orthorhombic Si$_6$Ge$_3$Pd$_4$Pt$_8$Au$_3$ [I2$_1$2$_1$2$_1$] by ML-HSE06 => estimated bandgap energy 0.00 eV
cubic La$_2$Ba$_3$Ge$_3$O$_{12}$ [Ia-3d] by ML-HSE06 => estimated bandgap energy 4.44 eV
tetragonal ordered Hg$_{0.4}$Cd$_{0.6}$Se$_{0.2}$S$_{0.8}$ [I-4m2] by ML-HSE06 => estimated bandgap energy 1.07 eV
CuHf8Sn7F48 [I4/mmm] by ML-PBE0 => estimated bandgap energy 3.53 eV
ZnMnGeO4 [P21/c] by ML-HSE06 => estimated bandgap energy 2.64 eV
monoclinic GdSr$_3$Sb$_3$ [Cc] by ML-HSE06 => estimated bandgap energy 1.00 eV
rhombohedral Bi$_5$Ir$_6$S$_2$ [R-3m] by ML-HSE06 => estimated bandgap energy 0.00 eV
Rb2WSeF5 [I4mm] by ML-HSE06 => estimated bandgap energy 2.57 eV
monoclinic PbCa$_5$S$_6$ [C2/m] by ML-HSE06 => estimated bandgap energy 3.32 eV
monoclinic Hf$_3$Se$_2$S$_4$ [C2/m] by ML-HSE06 => estimated bandgap energy 1.57 eV
monoclinic TlBeRbF$_4$ [P2$_1$/m] by ML-HSE06 => estimated bandgap energy 5.99 eV
SrO2C2 [P-3m1] by ML-HSEsol => estimated bandgap energy 3.89 eV